These calculated values have been blurred a little, so none is exact.

The approximate HSE value of the bulk-to-interface segregation energy ΔE$_{seg}$ (GaAs bulk reference) for Sn_Al or Sn_Ga at the Al$_{0.5}$Ga$_{0.5}$As/GaAs(001) interface (1.56×10¹⁴/cm²) is 0.0 eV.
The approximate r²SCAN result for the migration barrier in all three dimensions of Au migration by the vacancy mechanism in Co (P63/mmc, hcp, on Co's site, paired with a vacancy of Co) is 0.8 eV.
Approximate r2SCAN (VASP, unrelaxed, k points: 4, spin orbit: False) E$_{seg}$ (bulk → site) for Sn for Si in plane 3 (site 1, with 4 Si as neighbours) at a contact of amorphous Ti0.50Si0.50 on Si, sample 7: 0.13 eV.
The table lists the approximate HSE binding energy E$_b$ for Fermi level in the middle of the gap (positive if bound) for an interstitial H atom neighboring N replacing O in anatase (titanium dioxide) (remark: N_O–H_i(+6) may not be converged) as -0.14 eV.
Approximate HSE E(-1/-2) - E$_{VBM}$ for an O monovacancy neighboring Sn replacing Si in alpha-quartz silica (remark: the host may rearrange around Sn_Si–v_O(-2)): 7.70 eV.
Approximate HSE | interstitial Li at the Si$_{0.5}$Ge$_{0.5}$/Si(110) interface (1.19×10¹⁴/cm²) (remark: the alloy is an ordered stand-in) | bulk-to-interface segregation energy ΔE$_{seg}$ (Si$_{0.5}$Ge$_{0.5}$ bulk reference) | about 0.0 eV
For I-42d CuInTe2(110) on R-3m RbPrSe2(10-14) (remark: 4f levels left out), the VBO (CuInTe$_2$ − RbPrSe$_2$) expected from approximate r2SCAN+rVV10 with HSE06 band edges is 1.28 eV.
Using approximate HSE, we find that the binding energy E$_b$ for Fermi level in the middle of the gap (positive if bound) for Hf replacing Zr neighboring Al replacing Zr in m-zirconia is 0.0 eV.
What does approximate HSE give for the metastable E(+6/+5) - E$_{VBM}$ of an interstitial Cu atom neighboring C replacing O in α-alumina (No. 167) (remark: C_O–Cu_i(+5) can rearrange into a lower defect; C_O–Cu_i(+5) may not be converged; the host may rearrange around C_O–Cu_i(+5); a level of C_O–Cu_i may be missing)? about -0.2 eV.
